Surrogate-model predictions

Within ML-predicted HSE, Pt on C's site next to interstitial N in 3C-SiC (space group F-43m) is found to have a binding energy (positive if they attract) (Pt_C(+1) + N_i(0) → Pt_C–N_i(+1)) of 1.86 eV.